Estimated by a model fitted to DFT

Q: What does ML-predicted HSE give for the Zn$_{La}$–Y$_{La}$ complex in rhombohedral LaAlO$_{3}$ (R-3c)?
A: The E$_{b}$ for Y$_{La}^{•}$ + Zn$_{La}^{•}$ -> (Y$_{La}$–Zn$_{La}$)$^{••}$ (energy cost of separating the pair) is 0.23 eV.

Q: What does estimated HSE give for Ga on C's site next to P on C's site in 4H-SiC (P63mc)?
A: The E$_{b}$ for Ga$_{C}^{•}$ + P$_{C}^{•}$ -> (Ga$_{C}$–P$_{C}$)$^{••}$ (energy cost of separating the pair) is -0.16 eV.

Q: What does ML-predicted r²SCAN give for diffusion of the Be$_{Cd}$-V$_{Cd}$ complex in zinc-blende CdTe (charge state -2)?
A: The migration barrier is 1.66 eV.

Q: What does ML-predicted HSE give for the Na$_{In}$–F$_{O}$ complex in bixbyite In$_{2}$O$_{3}$?
A: The E$_{b}$ for neutral pair from neutral constituents (energy cost of separating the pair) is 2.88 eV.

Q: What does ML-predicted HSE give for the V$_{Zn}$–Be$_{Zn}$ complex in zinc-blende ZnS (F-43m) (remark: shallow levels aren't counted)?
A: The E$_{CBM}$ - E(+1/0) is 3.12 eV.

Q: What does ML-r²SCAN give for Mn migration by the interstitial mechanism in ZrO2 (P21/c) (monoclinic, charge +1)?
A: The migration barrier is 2.87 eV.

Task: estimate the ML-HSE result for the P$_{O}$–Al$_{Zn}$ complex in wurtzite ZnO (P6$_{3}$mc).
Answer: E$_{b}$ for E$_{F}$ = E$_{v}$ + E$_{g}$/2 (energy cost of separating the pair) 0.4 eV

Task: estimate the ML-HSE result for Mo on Hf's site next to interstitial H in HfO2 (Pca21).
Answer: E$_{b}$ for n-type limit, E$_{F}$ = E$_{c}$ (energy cost of separating the pair) -0.21 eV

Q: What does ML-estimated HSE give for Mg migration by the vacancy mechanism in C (Fd-3m) (diamond-cubic, on C's site, paired with a vacancy of C, charge 0)?
A: The migration barrier is 8.72 eV.

Task: estimate the surrogate HSE result for the Ru$_{Ge}$–P$_{Ge}$ complex in alpha-Ge (remark: shallow levels aren't counted).
Answer: E(+2/+1) - E$_{VBM}$ 0.11 eV

Q: What does surrogate r²SCAN give for antimony diffusing interstitially in diamond-cubic Si (charge state +3)?
A: The migration barrier is 1.49 eV.

Task: estimate the ML-estimated HSE result for the Si$_{O}$–C$_{O}$ complex in α-quartz SiO$_{2}$ (P3$_{2}$21) (remark: shallow levels aren't counted).
Answer: E(+1/0) - E$_{VBM}$ 3.29 eV

Task: estimate the surrogate HSE result for the P$_{Sc}$–Ag$_{Sc}$ complex in cubic Sc$_{2}$O$_{3}$.
Answer: E$_{b}$ for neutral pair from neutral constituents (energy cost of separating the pair) 5.86 eV

Q: What does surrogate HSE give for Cl on As's site next to P on As's site in cubic BAs (F-43m)?
A: The E$_{b}$ for Cl$_{As}^{••}$ + P$_{As}^{×}$ -> (Cl$_{As}$–P$_{As}$)$^{••}$ (energy cost of separating the pair) is 0.04 eV.

Task: estimate the ML-estimated HSE result for Mg on Ge's site next to interstitial Cl in α-quartz GeO2 (P3121).
Answer: E$_{b}$ for Mg$_{Ge}$′ + Cl$_{i}^{•}$ -> (Mg$_{Ge}$–Cl$_{i}$)$^{×}$ (energy cost of separating the pair) 2.27 eV

Q: What does ML-predicted HSE give for the Mn$_{i}$–Ta$_{Ca}$ complex in alpha-CaF$_{2}$?
A: The E$_{b}$ for Ta$_{Ca}^{••}$ + Mn$_{i}^{••}$ -> (Ta$_{Ca}$–Mn$_{i}$)$^{••••}$ (energy cost of separating the pair) is -0.7 eV.

Q: What does estimated HSE give for Mg on Ga's site next to a vacancy of N in wurtzite GaN (P63mc)?
A: The E$_{b}$ for Mg$_{Ga}$′ + V$_{N}^{•••}$ -> (Mg$_{Ga}$–V$_{N}$)$^{••}$ (energy cost of separating the pair) is 1.63 eV.

Task: estimate the ML-predicted HSE result for the V$_{S}$–Sr$_{Mo}$ complex in 2H-MoS$_{2}$ (remark: shallow levels aren't counted).
Answer: E(0/-1) - E$_{VBM}$ 0.62 eV

Task: estimate the ML-estimated HSE result for Ge on Al's site next to O on As's site in zinc-blende AlAs (F-43m) (remark: shallow levels aren't counted).
Answer: E(+2/0) - E$_{VBM}$ 0.57 eV

Task: estimate the ML-predicted r²SCAN result for beryllium diffusing interstitially in cuprite Cu$_{2}$O (charge state +2).
Answer: migration barrier 0.53 eV

Task: estimate the estimated r²SCAN result for diffusion of the Fe$_{Ga}$-V$_{Ga}$ complex in zinc-blende GaAs (charge state -3).
Answer: migration barrier 1.93 eV

Q: What does ML-estimated HSE give for the F$_{i}$–W$_{In}$ complex in InGaZnO$_{4}$ (P2/m) (ordered alloy structure)?
A: The E$_{b}$ for W$_{In}^{•••}$ + F$_{i}$′ -> (W$_{In}$–F$_{i}$)$^{••}$ (energy cost of separating the pair) is 1.3 eV.

Q: What does ML-HSE give for the Mn$_{i}$–La$_{Al}$ complex in sapphire (Al$_{2}$O$_{3}$) (remark: shallow levels aren't counted)?
A: The E$_{CBM}$ - E(+2/+1) is 4.6 eV.

Task: estimate the ML-estimated HSE result for the O$_{N}$–Al$_{Si}$ complex in β-Si$_{3}$N$_{4}$.
Answer: E$_{b}$ for p-type limit, E$_{F}$ = E$_{v}$ (energy cost of separating the pair) 0.7 eV